Surrogate-model predictions

ML-estimated r2SCAN+rVV10 gives YbIn (100) (Pm3̄m) on a Ge₂ON₂ (110) (Cmc2₁) substrate (remark: this method failed a lab check: work of separation) an interfacial work of separation of 2.9 J/m^2.
ML-estimated r2SCAN+rVV10 gives CuAu₃ (111) (Pm3̄m) on a ZnWO₄ (010) (P2/c) substrate (remark: this method failed a lab check: work of separation) an interfacial work of separation of 0.7 J/m^2.
ML-estimated r2SCAN+rVV10 predicts that Ni₂B (101) (I4/mcm) on an OsSi (110) (P2₁3) substrate (remark: this method failed a lab check: work of separation) has an interfacial work of separation of 4.6 J/m^2.
ML-estimated r2SCAN+rVV10 gives the Pb (111)–O-ended PdCoO₂ (0001) interface (remark: this method has passed no lab check, and failed one on pairs that react) an interfacial work of separation of 2.5 J/m^2.
ML-estimated r2SCAN+rVV10 predicts that Cu₃Al (100) (Pmmn) on a BaBr₂ (101) (Pnma) substrate (remark: this method failed a lab check: work of separation) has an interfacial work of separation of 0.4 J/m^2.
ML-estimated r2SCAN+rVV10 gives RbHoS₂ (0001) (R3̄m) on a CrGeTe₃ (0001) (R3̄) substrate an interfacial work of separation of 0.2 J/m^2.
ML-estimated r2SCAN+rVV10 predicts that TaN (101̄0) (P6̄2m) on a SrSb₂O₆ (101̄1) (P3̄1m) substrate (remark: this method failed a lab check: work of separation) has an interfacial work of separation of 3.2 J/m^2.
ML-estimated r2SCAN+rVV10 predicts that Fe (110) (Im3̄m) on a BaAg₅ (112̄1) (P6/mmm) substrate has an interfacial work of separation of 2.3 J/m^2.
ML-estimated r2SCAN+rVV10 gives P-31c Ti6O(0001) on Pnnm CuSe2(101) an interfacial work of separation of 4.4 J/m^2.
ML-estimated r2SCAN+rVV10 predicts that PdGa (100) (P2₁3) on a W₂C (111) (Pbcn) substrate has an interfacial work of separation of 3.4 J/m^2.
ML-estimated r2SCAN+rVV10 gives Nb₂Se (100) (C2/m) on a CeO₂ (110) (Fm3̄m) substrate (remark: this method failed a lab check: work of separation) an interfacial work of separation of 2 J/m^2.
ML-estimated r2SCAN+rVV10 gives FePt (001) (P4/mmm) on a K (110) (Im3̄m) substrate an interfacial work of separation of 1.3 J/m^2.
ML-estimated r2SCAN+rVV10 predicts that Pmc21 AlInN2(100) [wurtzite (11-20)] on Pnma CaZrO3(001) has an interfacial work of separation of 2.3 J/m^2.
ML-estimated r2SCAN+rVV10 gives TaSe₃ (001) (P2₁/m) on a HoRh (100) (Pm3̄m) substrate an interfacial work of separation of 2.6 J/m^2.
ML-estimated r2SCAN+rVV10 gives Ta₃B₂ (100) (P4/mbm) on a HfSiO₄ (100) (I4₁/amd) substrate (remark: this method failed a lab check: work of separation) an interfacial work of separation of 2 J/m^2.
ML-estimated r2SCAN+rVV10 gives the CuAu (101)–CaF₂ (110) interface (remark: this method failed a lab check: a work of adhesion's change between two substrates) an interfacial work of separation of 0.5 J/m^2.